Q: What does ML-r2SCAN on a learned potential's paths give for Pb vacancy hopping in Pb5SrO6 [No. 148] (ion charge: 2, path: the easiest)?
A: The migration barrier is 0.89 eV.